These calculated values have been blurred a little, so none is exact

approximate HSE06 predicts that a vacancy left by a missing O atom adjacent to S at a site normally held by O in monoclinic HfO2 in P21/c (remark: a level of S_O–v_O may be missing) has a 0/-2 level relative to the VBM of 4.99 eV.